Surrogate-model predictions for real and hypothetical materials (not first-principles results).

## CoFe3Sc8N12 (P3m1), (01-13) surface
ML-r²SCAN results
surface energy: 1.6 J/m2

## SrZrAl3TlPt7 (R3m), (01-18) surface
ML-r²SCAN results
surface energy: 1.3 J/m2

## Sc2MgZrRh4(10-11) slab (R-3m)
ML-r²SCAN results
surface energy: 2.0 J/m2

## GaCl3 (Pca21), (010) surface
ML-r²SCAN results
surface energy: 0.0 J/m2

## Cs4CdSbAs(10-11) slab (R3m)
ML-r²SCAN results
surface energy: 0.1 J/m2

## CH3KN2O(001) slab (Pbca)
ML-r²SCAN results
surface energy: 0.2 J/m2

## Ba2In2Sn(001) slab (C2/m)
ML-r²SCAN+rVV10 results
surface energy: 0.6 J/m2

## MgBr6 (P-1), (01-1) surface
ML-r²SCAN+rVV10 results
surface energy: 0.2 J/m2

## NaMgSnPS(10-10) slab (P6_3mc)
ML-r²SCAN results
surface energy: 0.6 J/m2

## BeZnP2(111) slab (Pca2_1)
ML-r²SCAN results
surface energy: 0.7 J/m2

## Tl2GeSe4(100) slab (Pnma)
ML-r²SCAN+rVV10 results
surface energy: 0.3 J/m2

## Li2HgZnI4(211) slab (I-42m)
ML-r²SCAN results
surface energy: 0.1 J/m2